AlAs (P6₃mc, No. 186), (11-20)-oriented surface; ML-r2SCAN+rVV10; ionization energy: 5.67 eV
a-Si₄₂Se₄₀S₁₈ (at.%); ML-r2SCAN+D3 (remark: a learned potential made the glass); formation energy: -0.36 eV/atom
amorphous SiO₂–Pt₃Pb interface; ML-r2SCAN meta-GGA (remark: a learned potential made the glass; this method failed a lab check); effective work function: 4.30 eV
RhCu₂GaTi₂ (P-42m, No. 111); ML-r2SCAN meta-GGA; energy of formation: -0.42 eV/atom
SrHf₀.₅Ti₀.₅O₃/LaScO₃, strained to SrTiO₃ (001); an ML model of a dielectric-dependent hybrid with spin–orbit coupling (remark: this method failed a lab check); hole barrier from the first layer into the second: -0.24 eV
Rh₂ZnO₄ (Fd-3m, No. 227), S_O; ML-r2SCAN with HSE06 band edges (remark: further charges may be stable); transition level above valence band (+1/0): 0.37 eV
La₀.₅Y₀.₅ScO₃/La₀.₅Y₀.₅Al₀.₇₅Lu₀.₂₅O₃, strained to Ba₀.₅Sr₀.₅HfO₃ (001); an ML model of a dielectric-dependent hybrid with spin–orbit coupling (remark: this method failed a lab check); hole barrier from the first layer into the second: -0.10 eV
Na dissolved in Pd at 850 K; ML-r2SCAN meta-GGA; free energy of segregation to grain boundaries: -0.21 eV
Ca3O(CO4) (I4/mcm); ML-r2SCAN meta-GGA; static permittivity: 14.7
AgPuH2Br8 (P-1); ML-HSE06 hybrid DFT; electronic permittivity: 4.81
a-Si₂₇S₇₃ (at.%); ML-r2SCAN+rVV10 (remark: a learned potential made the glass); formation energy: -0.53 eV/atom
Ga2SbAs (I-42d); ML-DD-r2SCANH with spin-orbit coupling; estimated band gap: 0.96 eV
Ga₃V (I4/mmm, No. 139), Va_Ga migration, path: the easiest; ML-r2SCAN on a learned potential's paths; migration barrier: 0.73 eV
BAs (F-43m), interstitial Ag; ML-HSE06 hybrid DFT (remark: further charges may be stable); transition level above valence band (+1/0): 1.62 eV
HfRhPtIn (I-4m2); ML-HSE06 hybrid DFT; estimated band gap: 0.00 eV
MoGaCa₂O₆ (P2₁/c, No. 14), one gallium and one molybdenum atom with their lattice sites swapped, charge: 0; ML-r2SCAN+U; energy to exchange two nearby atoms: 0.33 eV
Cu₂Mg₂Ba₃As₄ (P-3m1, No. 164), (0001)-oriented surface; ML-r2SCAN meta-GGA; surface energy: 0.63 J/m2
Cr₃Y₂O₁₂ (C222, No. 21), temperature: 300; ML-r2SCAN meta-GGA; mean lattice thermal conductivity with one isotope of each element at 300 K by the Boltzmann equation in r2SCAN: 1.82 W/(m K)
CuAgBaGeTe₄ (P3₁, No. 144); ML-r2SCAN meta-GGA; energy of formation: -0.60 eV/atom
ZnTe (100) [Fm-3m] contacted by ZrTe₃ (001) [P2₁/m]; ML-r2SCAN+rVV10 with HSE06 band edges (remark: this method failed a lab check); electron barrier: 0.48 eV
amorphous HfO₂–Zn₃Cu interface; ML-r2SCAN meta-GGA (remark: a learned potential made the glass); unrelaxed work of separation: 0.91 J/m²
Ac₂LiGe₃ (Fmmm, No. 69), (001)-oriented surface; ML-r2SCAN+rVV10; surface energy: 1.08 J/m2
RuAl (110)/PbWO₄ (101); ML-r2SCAN+rVV10 (remark: this method failed a lab check); work of separation: 0.78 J/m²
Al₅MgHf₆ (Cmmm, No. 65); ML-r2SCAN meta-GGA; shear modulus: 58 GPa